1. RaNb2F12 (space group #1): ML-r2SCAN meta-GGA vt 1.34 km s⁻¹